ML estimates for real and hypothetical materials (not first-principles results)

At the ML model of a dielectric-dependent hybrid + SOC level, β-Al1.25In0.25Ga0.5O3/β-Al1.5Ga0.5O3 on β-Sc2O3(−201) (remark: this method failed a lab check) shows a valence band offset E_v(β-Al1.25In0.25Ga0.5O3) − E_v(β-Al1.5Ga0.5O3) of 0.2 eV.

At the ML model of a dielectric-dependent hybrid + SOC level, β-AlGa0.75In0.25O3/β-AlGa0.5In0.5O3 (substrate: β-Al1.25Ga0.75O3(001)) (remark: this method failed a lab check) shows a valence band offset E_v(β-AlIn0.25Ga0.75O3) − E_v(β-AlIn0.5Ga0.5O3) of -0.2 eV.